All values below are estimates from a machine-learned model of what the named method would give, not calculations or measurements. Some random noise has been added.

Using ML-predicted r2SCAN, we find that the relaxed work of adhesion for a film of Ir(001) on IrO2(101) (rutile structure) with 12.2 S atoms per square nanometre at the interface (remark: not checked against measurements) is about 0.25 J/m2.
Result for the vanadium-on-Ge substitution and Al at a site normally held by Ge in adjacent positions in the germanium lattice, ML-predicted HSE06 level, binding energy (neutral pair relative to its separate neutral parts, positive if bound): 0.5 eV.
The ML-predicted HSE06 result for the pair binding energy (neutral charge states, negative if unbound) of one Ca atom in place of a host W atom directly beside an extra Cu atom between lattice sites in bulk 2H-WSe2 is 1.42 eV.
In this work, the relaxed work of separation for the Pt(001)/HfO2(-111) (baddeleyite structure) boundary decorated with an amount of H equivalent to 0.89 ML (remark: not checked against measurements) at the ML-predicted r2SCAN level is 0.17 J/m2.
The ML-predicted HSE06 result for the neutral complex binding energy of As at a site normally held by Ti immediately neighbouring one Li atom in place of a host Ti atom in anatase TiO2 is 3.50 eV.
With exchange and correlation described by ML-predicted r2SCAN, the relaxed work of separation (impurity left on the energetically preferred surface) for Cr(110) on SiO2(111) (α-cristobalite structure) with 0.11 ML of Si between them (remark: not checked against measurements) is about 0.9 J/m2.
In this work, the binding energy (drop in energy from two distant neutral defects to one neutral pair) for substitutional In on the B site adjacent to the S-on-N substitution in BN (P63/mmc) at the ML-predicted HSE06 level is 3.10 eV.
In this work, the relaxed separation work for a layer of Sb(0001) on a substrate of Hf-ended aluminium diboride-type HfB2(0001) with a sheet density of 2.9e14 B atoms per cm² sandwiched between them (remark: not checked against measurements) at the ML-predicted r2SCAN level is about 2.0 J/m2.
The table lists the ML-predicted r2SCAN+rVV10 relaxed separation work for Ag(111)/Ti2N(101) (anti-rutile structure) with S at 5.3 atoms per nm² between film and substrate (remark: this method has passed no lab check, and failed one on pairs that react) as 0.94 J/m².
The table lists the ML-predicted HSE06 neutral binding energy (referenced to the two isolated neutral defects, positive if pairing is favoured) for a defect pair in cuprite Cu2O with a single Be atom replacing Cu next to an interstitial Zn atom as 1.71 eV.
ML-predicted r2SCAN | Hf at an interstitial site at the interface of Ge(111) with an overlayer of Zr2Rh (remark: an idealized interface) | interface segregation energy (referenced to the dopant inside the semiconductor, negative if the best interface site attracts it) | -3.79 eV
Question: For the Cu(111)-on-BaO-ended cubic perovskite-type BaZrO3(001) interface carrying Al at 1.9 atoms per nm² (remark: this method failed a lab check: a work of adhesion's change between two substrates), what is the relaxed adhesion energy (work per area to split the interface, minimized over which surface keeps the impurity) in ML-predicted r2SCAN+rVV10? Answer: 1.2 J/m².
The ML-predicted r2SCAN+rVV10 functional places the impurity-modified work of separation for an interface holding 3.7e14 Cl atoms per square centimetre between Cu(111) and Al2O3(11-20) (corundum structure) (remark: this method failed a lab check: a work of adhesion's change between two substrates) at about 0.48 J/m².
Within ML-predicted r2SCAN+rVV10, the relaxed work of adhesion for a film of Nb(110) on B-ended Ta2B(001) (CuAl2 structure) with Zr at an areal density of 6.0 nm^-2 at the interface (remark: this method has passed no lab check, and failed one on pairs that react) comes to 2.6 J/m².
The ML-predicted r2SCAN prediction for the segregation energy (final minus initial energy as the dopant leaves the semiconductor interior for the best interface site) of F at an interstitial site at the interface of Ti3Rh5 on Si(110) (remark: an idealized interface) is -1.4 eV.
ML-predicted r2SCAN+rVV10 relaxed work of separation for Cr(110)/rutile-type GeO2(110) with 0.50 ML of O between film and substrate (remark: this method failed a lab check: a work of adhesion's change between two substrates): about 1.1 J/m².
The ML-predicted r2SCAN+rVV10 value of the work of separation after relaxation for a layer of Cu(001) on a substrate of Sr-ended cubic perovskite-type SrMoO3(001) with 1.0e15 atoms/cm² of N sandwiched between them (remark: this method has passed no lab check, and failed one on pairs that react) is about 0.4 J/m².
